Surrogate-model predictions

## Ge, nearest-neighbor Na_i–Zn_Ge pair
ML-HSE06 results
pair binding energy for neutral pair from neutral constituents (positive = bound): 1.46 eV

## α-quartz SiO2, nearest-neighbor Na_i–P_O pair
estimated HSE06 results
pair binding energy for P_O (q = 0) + Na_i (q = +1) -> (P_O-Na_i) (q = +1) (positive = bound): 0.26 eV

## m-HfO2, nearest-neighbor Lu_Hf–Ag_Hf pair
estimated HSE06 results
pair binding energy for Ag_Hf (q = +1) + Lu_Hf (q = -1) -> (Ag_Hf-Lu_Hf) (q = 0) (positive = bound): 0.79 eV

## monoclinic ordered Hf0.5Zr0.5O2 in #7, nearest-neighbor N_O–Ba_Hf pair, ordered alloy
estimated HSE06 results
pair binding energy for Ba_Hf (q = -2) + N_O (q = +2) -> (Ba_Hf-N_O) (q = 0) (positive = bound): 1.64 eV

## Si, nearest-neighbor O_i–K_Si pair
ML-HSE06 results
pair binding energy for K_Si (q = +1) + O_i (q = 0) -> (K_Si-O_i) (q = +1) (positive = bound): 1.19 eV

## GaP, nearest-neighbor H_i–Ge_Ga pair
estimated HSE06 results
pair binding energy for Ge_Ga (q = +1) + H_i (q = +1) -> (Ge_Ga-H_i) (q = +2) (positive = bound): -0.37 eV

## AlN, nearest-neighbor Sc_Al–Ag_Al pair
ML-predicted HSE06 results
pair binding energy for Ag_Al (q = -1) + Sc_Al (q = 0) -> (Ag_Al-Sc_Al) (q = -1) (positive = bound): 0.11 eV

## tetragonal HfSiO4 in #141, nearest-neighbor La_Hf–Fe_Si pair
ML-estimated HSE06 results
pair binding energy for Fe_Si (q = 0) + La_Hf (q = -1) -> (Fe_Si-La_Hf) (q = -1) (positive = bound): 0.34 eV

## alpha-Al2O3 in R-3c, Cl on O's site next to interstitial O
ML-predicted HSE06 results
pair binding energy for Cl_O (q = +1) + O_i (q = -2) -> (Cl_O-O_i) (q = -1) (positive = bound): 1.58 eV

## c-In2O3, nearest-neighbor Nb_In–Be_In pair
estimated HSE06 results
pair binding energy for Be_In (q = -1) + Nb_In (q = +2) -> (Be_In-Nb_In) (q = +1) (positive = bound): 1.03 eV

## cubic Y2O3 in #206, nearest-neighbor Hf_Y–Ga_Y pair
ML-predicted HSE06 results
pair binding energy for neutral pair from neutral constituents (positive = bound): 0.52 eV

## 2H-WSe2, nearest-neighbor Co_i–In_W pair
ML-estimated HSE06 results
pair binding energy for In_W (q = -2) + Co_i (q = +1) -> (In_W-Co_i) (q = -1) (positive = bound): 0.9 eV